Estimated by a model fitted to DFT

surrogate r2SCAN+rVV10 gives cubic DyH2 (111) covered by tetragonal CoPt (001) a work of separation of 2.94 J/m².

surrogate r2SCAN+rVV10 predicts that tetragonal Zr5Te4 (110) covered by cubic Pd (110) has a work of separation of 2.84 J/m².

surrogate r2SCAN+rVV10 gives P4/mbm Nb3B2(100) on Fm-3m Ca(111) a work of separation of 2.32 J/m².

surrogate r2SCAN+rVV10 gives cubic Cu15Si4 (100) covered by tetragonal Nb4N5 (001) a work of separation of 1.96 J/m².

surrogate r2SCAN+rVV10 predicts that Sr(111) on Li2CO3(001) (zabuyelite structure) (remark: this method failed a lab check: a work of adhesion's change between two substrates) has a work of separation of 0.52 J/m².

surrogate r2SCAN+rVV10 predicts that tetragonal GeO2 (101) covered by cubic CsF (100) has a work of separation of 0.36 J/m².

surrogate r2SCAN+rVV10 gives orthorhombic Ag2GeO3 (011) covered by cubic PtIn2 (110) (remark: this method failed a lab check: work of separation) a work of separation of 1.88 J/m².

surrogate r2SCAN+rVV10 gives Au (001)/Y2SiO5 (001) (remark: this method failed a lab check: a work of adhesion's change between two substrates) a work of separation of 0.9 J/m².

surrogate r2SCAN+rVV10 predicts that cubic Tl2PtCl6 (100) covered by cubic NbN (100) (remark: this method failed a lab check: work of separation) has a work of separation of 0.63 J/m².

surrogate r2SCAN+rVV10 gives rhombohedral TlSbTe2 (11-20) covered by rhombohedral TlBiS2 (0001) a work of separation of 0.27 J/m².

surrogate r2SCAN+rVV10 gives cubic Pd3Sn (110) covered by cubic TaC (100) a work of separation of 2.58 J/m².

surrogate r2SCAN+rVV10 gives orthorhombic CuSe2 (010) covered by hexagonal Pt2Ge (11-21) a work of separation of 1.28 J/m².